Surrogate-model predictions for possibly hypothetical materials (not calculations)

Crystal	Space group	System	Method	Remark	Result
R-3m PtCoO2(0001) on Pm-3m ThTe(110)	-	-	ML-r2SCAN+rVV10	this method failed a lab check	work of separation (WoS) 5.1 J/m^2
YZnSbO	R3̄m	substitutional Tb impurity at the Y site (TbY)	ML-HSE	further charges may be stable; 4f levels left out	ε(0/−1) − Ev 0.9 eV